Machine-learning estimates, not calculations

crystal  space group  case  method  migration barrier [eV]
ZnO  P63mc  Ti migration by the interstitial mechanism, wurtzite, charge +2  ML-r2SCAN meta-GGA  1.09
La2O3  P-3m1  Zr migration by the interstitial mechanism, hexagonal, charge 0  ML-predicted r2SCAN meta-GGA  1.06
rutile SnO2  P42/mnm, no. 136  Sb hopping between interstitial positions, q=+1  estimated r2SCAN meta-GGA  0.78
ZnTe  F-43m  Fe migration by the interstitial mechanism, zinc-blende, charge +1  surrogate HSE06 hybrid DFT  0.41
corundum Al2O3  R-3c, no. 167  migration of the Sr_Al–V_Al pair, q=-4  surrogate HSE06 hybrid DFT  2.65
zinc-blende ZnSe  F-43m, no. 216  migration of the Sn_Zn–V_Zn pair, q=-2  ML-estimated r2SCAN meta-GGA  1.72
tetragonal ZrO2  P42/nmc, no. 137  Ga hopping between interstitial positions, q=+3  surrogate r2SCAN meta-GGA  1.92
garnet Y3Al5O12  Ia-3d, no. 230  Te hopping between interstitial positions, q=+2  ML-predicted r2SCAN meta-GGA  1.11
α-quartz GeO2  P3121, no. 152  Fe hopping between interstitial positions, q=0  estimated r2SCAN meta-GGA  0.39
fluorite-type cobalt disilicide  -  vacancy-mediated Na diffusion on the Co sublattice  ML-estimated r2SCAN meta-GGA  2.84
cuprite Cu2O  Pn-3m, no. 224  Mn hopping between interstitial positions, q=+3  ML-estimated r2SCAN meta-GGA  0.69
zinc-blende AlAs  F-43m, no. 216  N hopping between interstitial positions, q=+1  surrogate r2SCAN meta-GGA  1.62